Compound; Symmetry; Functional; Remark; Result
ZrCoIrSn; F-43m, cubic; ML-r²SCAN; -; interband ε2 (1 eV) 5.27
Cs2SrBr4; C2/m; ML-r²SCAN; -; r2SCAN gap without the coupling 4.83 eV
CsBi2; Fd-3m, cubic; ML-r²SCAN; -; reflectance (dip in reflectance) 38.3 %
Pt2Si(100) (ThH2 structure) with a Pt(111) overlayer; -; ML-r²SCAN+rVV10; this method failed a lab check; work of adhesion (at most twice the metal's surface energy) 3.57 J/m²
Zr2NiIr; P21/m, monoclinic; ML-r²SCAN; -; highest plasma frequency 4.23 eV
Ba(BH4)2; Pbcn, orthorhombic; ML-r²SCAN; -; strongest infrared line 2271 cm-1
RuBi4Br2; C2/m, monoclinic; ML-r²SCAN+rVV10 shifted to the HSE06 gap; -; refractive index at long wavelengths 3.33
OsFeCo3; P-31m; ML-r²SCAN; -; spin polarisation of current 21 %
Cd2Zn2Al3; C2/m, monoclinic; ML-r²SCAN; -; reflectance (550 nm) 83.3 %
FrSb2; C2/m, monoclinic; ML-r²SCAN+rVV10 shifted to the HSE06 gap; -; birefringence at 589 nm 1.21
NdHf2Al3Pt2; C2/m, monoclinic; ML-r²SCAN; -; formation energy with spin-orbit coupling -0.90 eV/atom
Pna21 ZnGeN2(010) on Aea2 Si2CN4(100); -; ML-r²SCAN+rVV10; -; interface dipole -0.55 eV